| crystal | space group | theory | m_e* [m_0] |
|---|---|---|---|
| CNH | R3m | ML-r²SCAN | 1.30 |
| Cs2GeOSeS | C2/m, monoclinic | ML-r²SCAN+rVV10 | 0.46 |
| Sr3Ge4P6 | P21/m, monoclinic | ML-HSE06 with spin-orbit coupling where it matters, over all directions | 0.40 |
| Li2IrRhCl8 | P21, monoclinic | ML-r²SCAN+rVV10 | 3.6 |
| Li4Sc3BiSe8 | R-3m, rhombohedral | ML-r²SCAN | 0.84 |
| La5AgS8 | I-4 | ML-r²SCAN+rVV10 | 0.93 |
| LiMn2SbO6 | R3, rhombohedral | ML-r²SCAN+U | 1.88 |
| LiZnPS4 | Pna21 | ML-r²SCAN | 1.33 |
| Rb4PuMgPtBr10 | Fm-3m, cubic | ML-r²SCAN+rVV10 | 4.4 |
| Y2(C2O4)(HPO3)2·4H2O | P-1 | ML-r²SCAN | 13.7 |
| Zn3As2O6 | Pbam | ML-r²SCAN | 1.45 |
| LaBi4As3Se8S4 | R3m, rhombohedral | ML-r²SCAN | 0.29 |
| CdAl4As4S | R3m, rhombohedral | ML-r²SCAN+rVV10 | 0.36 |
| Cs2BeHfS4 | Fddd, orthorhombic | ML-r²SCAN+rVV10 | 1.19 |
| K3Tb(AsO4)2 | P21/m | ML-r²SCAN | 0.51 |
| Rb2HgSnS4 | I-42m, tetragonal | ML-r²SCAN+rVV10 | 0.38 |
| Ca2GaCoNO3 | P2/c, monoclinic | ML-r²SCAN | 1.49 |
| Ca3HfO5 | Pbca, orthorhombic | ML-r²SCAN | 0.93 |
| Ca4Rh2HfO9 | P321, trigonal | ML-r²SCAN | 7.6 |
| FeIn2Se4 | I-42m, tetragonal | ML-r²SCAN+rVV10 | 0.211 |
| Ba2Mg2Hg2Te3S3 | P-1, triclinic | ML-r²SCAN+rVV10 | 0.34 |
| MoO2F2 | R-3c, rhombohedral | ML-r²SCAN+rVV10 | 2.33 |
| La4N2TeSe2 | C2/m, monoclinic | ML-r²SCAN+rVV10 | 0.90 |
| NaAl2O2N | P63/mmc, hexagonal | ML-r²SCAN | 0.39 |